Rough figures, taken from calculations and perturbed at random

[approximate HSE06] α-quartz SiO2, Al on Si's site next to interstitial Cu: transition level above valence band (+1/0) = 2.97 eV
[approximate HSE06] θ-Al2O3, Mn_int in the 0 charge state, unpaired electrons: 3: activation energy for migration (along [0 1 0]) = 0.17 eV
[approximate HSE06] 4H-SiC, first-neighbour pair formed by the S_C substitutional defect and Si on the C sublattice: position of the +1/0 level above the VBM = 2.93 eV
[approximate HSE06] zinc-blende GaSb, nearest-neighbor pair of Zn on the Ga site and Ga replacing a Sb atom: ε(-1/-2) above the valence band maximum = 1.03 eV
[approximate r2SCAN] HfSiO4 [I41/amd], Fe in interstitial configuration carrying total charge 0, zircon-type, unpaired electrons: 2: migration enthalpy (along [0 0 1]) = 0.27 eV
[approximate r2SCAN] BN [F-43m], Ge migration by the interstitial mechanism, zinc-blende, charge 0: activation energy for migration (in all three dimensions) = 6 eV
[approximate HSE06] polar orthorhombic HfO2, La occupying one Hf site and Sc occupying one Hf site side by side (remark: the host may rearrange around La_Hf–Sc_Hf(0)): binding energy for La_Hf(0) + Sc_Hf(0) → La_Hf–Sc_Hf(0) = 0.94 eV
[approximate HSE06] wurtzite AlN [P63mc], Hf_Al-Mg_Al complex: +1/0 ionization level above the VBM = -0.27 eV
[approximate HSE06] c-Si, Bi on Si's site next to Bi on Si's site: (+2/+1) level measured from the valence band maximum = 0.83 eV
[approximate r2SCAN] In2O3 [Ia-3], interstitial Co diffusion, bixbyite, charge +3 (remark: At the highest saddle the closed shell isn't the lowest electronic state; If the spin changes on the way, to 2 unpaired electrons, the barrier in r2SCAN in the smaller cell could be as low as 1.27 eV; If the spin changes on the way, to 4 unpaired electrons, the barrier in r2SCAN could be as low as 1.04 eV; If the spin changes on the way, to 4 unpaired electrons, the barrier in HSE06 could be as low as 0.83 eV): migration barrier (in all three dimensions) = 1.8 eV
[approximate r2SCAN] GeO2 [P42/mnm], vacancy-mediated Sc_Ge (V_Ge partner) in charge state -5, rutile (remark: The guest and the vacancy have formal charges of one sign, so they may repel, and be kept together only by the definition): hopping barrier for long-range diffusion (along [0 0 1]) = 2.53 eV
[approximate HSE06] zircon (ZrSiO4), phosphorus substituting for silicon (remark: some electrons of P_Si(-3) may be the host's own): -1/-3 charge-state transition energy above the VBM = 6.74 eV
[approximate HSE06] B1 MgO, B_Mg-B_Mg pair: neutral complex dissociation energy = 5.19 eV
[approximate HSE06] crystalline InGaZnO4, with Ga and Zn ordered in rows, nearest-neighbour configuration of a single Li atom replacing Zn and the Zn vacancy (remark: the host may rearrange around Li_Zn–v_Zn(0); the host may rearrange around v_Zn(+1); a lower state of v_Zn(+1) may be missing): binding energy of the pair in charge state 0 = 0.63 eV
[approximate HSE06] zinc-blende GaP, vacant P site beside substitutional Si on the Ga sublattice (remark: Si_Ga–v_P can rearrange into a lower defect; v_P can rearrange into a lower defect): charge-conserving binding energy for Si_Ga(+1) + v_P(-2) → Si_Ga–v_P(-1) = 1 eV
[approximate HSE06] monoclinic ZrO2 [P21/c], C substituting for O paired with Ga in place of one Zr atom: defect-pair binding energy for C_O(-2) + Ga_Zr(-1) → C_O–Ga_Zr(-3) = -0.04 eV
[approximate HSE06] rhombohedral LaAlO3, one N atom in place of a host O atom in the first coordination shell of the Al vacancy: complex binding energy for total charge +1 = 5.29 eV
[approximate HSE06] wurtzite GaN [P63mc], C on Ga's site next to interstitial N: complex binding energy with E_F at mid-gap = 2.36 eV
[approximate r2SCAN] C54 TiSi2, P_Si-V_Si pair: rate-limiting migration barrier (along [1 0 0]) = 0.39 eV
[approximate r2SCAN] Y3Al5O12 [Ia-3d], interstitial Au carrying total charge -1, garnet (remark: r2SCAN's barrier changed by +0.37 eV from the smaller supercell to the larger, so it may not be converged in the cell's size; In r2SCAN a form with the displaced host atom further from the guest, or the host further rearranged, lies up to 0.9 eV below the lowest compact form): long-range migration barrier (in all three dimensions) = 1.44 eV
[approximate r2SCAN] AlAs, S_int [-2], zinc-blende: migration barrier (in all three dimensions) = 1.05 eV
[approximate HSE06] anatase (TiO2), Y_Ti-Y_Ti complex: binding energy of the complex formed via Y_Ti(0) + Y_Ti(0) → Y_Ti–Y_Ti(0) = 0.22 eV
[approximate HSE06] zinc-blende GaAs, N_As-Se_As pair (remark: the host may rearrange around N_As–Se_As(-1)): transition level below conduction band (+1/-1) = 0.19 eV
[approximate HSE06] diamond, extra, interstitial hydrogen atom beside phosphorus substituting for carbon: binding energy (positive if they attract) (between neutral defects) = 3.02 eV
[approximate HSE06] Hf0.5Zr0.5O2 in hafnia's polar orthorhombic form, with Hf and Zr in alternate (001) planes, Y_Hf-Y_Zr complex (remark: the host may rearrange around Y_Hf–Y_Zr(+1); the host may rearrange around Y_Hf(+1)): energy gain upon Y_Hf(+1) + Y_Zr(0) → Y_Hf–Y_Zr(+1) = 0.58 eV
[approximate HSE06] cuprite Cu2O, Cl-on-O substitution directly beside a vacancy left by a missing O atom: reaction energy gain for Cl_O(0) + v_O(0) → Cl_O–v_O(0) = 0.36 eV
[approximate HSE06] beta-Ga2O3, nearest-neighbour pair of a single In atom replacing Ga and Zr on the Ga sublattice: binding energy in the neutral charge state = -0.03 eV
[approximate HSE06] zinc-blende InP [F-43m], Se-on-P substitution in the first coordination shell of Sn on the In sublattice: stabilization energy of the pair in Se_P(+1) + Sn_In(+1) + 2 e⁻ → Se_P–Sn_In(0) = -0.51 eV
[approximate HSE06] fluorite CaF2, In_i [+3] (remark: r2SCAN's barrier changed by -0.52 eV from the smaller supercell to the larger, so it may not be converged in the cell's size; In r2SCAN a form with the displaced host atom further from the guest, or the host further rearranged, lies up to 0.4 eV below the lowest compact form; The lowest form's or the saddle's largest moves, in the smaller cell and then in HSE06, add up to over 0.8 Å, so HSE06's value is less sure): energy barrier for diffusion (excluding formation) (in all three dimensions) = 2.6 eV
[approximate r2SCAN] bulk 2H-MoS2, interstitial As carrying total charge 0, unpaired electrons: 1 (remark: r2SCAN's barrier changed by -0.16 eV from the smaller supercell to the larger, so it may not be converged in the cell's size; By r2SCAN's final energies the form with 3 unpaired electrons is 0.04 eV lower, but its own barrier failed a test): migration barrier (within the (0 0 1) plane) = 0.2 eV